crystal, space group, functional, clamped-ion dielectric permittivity ε(∞)
Ba2Hg3I4O14, P-4, ML-r²SCAN and HSE06, 3.66
Sn3MoO6, R3, ML-HSE06, 5.95